Within ML-r²SCAN+rVV10, melt-quenched amorphous Nb–Ti–O (20.1 at.% Nb, 9.9 at.% Ti and 70 at.% O) (remark: a learned potential made the glass) is found to have a Young's modulus of 81 GPa.
Within ML-RPBE, Ga1 Mg1 Ru2(110) (space group Fm3̄m, no. 225) is found to have an adsorption energy of S by RPBE of -2.2 eV.